GeO₂(110) (P4₂/mnm) with a Li₂PdO₂(001) (Immm) overlayer by ML-r2SCAN+rVV10 with HSE06 band edges => valence offset (film less substrate) 2.68 eV
Na(110) bonded to Mo₂C(111) by ML-r2SCAN+rVV10 (remark: this method failed a lab check) => work of separation 1.44 J/m²
SbTeAt (space group P3m1) by ML-r2SCAN+rVV10 => predicted band gap 0.78 eV
Ca₆CoFeO₂₄Se₈ (space group I-4) by ML-r2SCAN+U => energy of formation -1.88 eV/atom
InGaAs2 (space group I-42d), interstitial H by ML-hybrid DFT (HSE06) (remark: further charges may be stable) => transition level above valence band (+1/0) 0.83 eV
TiC on Ge(100) by ML-r2SCAN with HSE06 band edges (remark: this method failed a lab check) => electron barrier 0.43 eV
ScPd3 on diamond(110) by ML-r2SCAN with HSE06 band edges (remark: this method failed a lab check) => electron barrier 4.18 eV
Na6Fe2Ge3Se12 (space group I4/mcm), at 300 K by ML-r2SCAN+rVV10 => isotopically pure lattice thermal conductivity 0.51 W/(m K)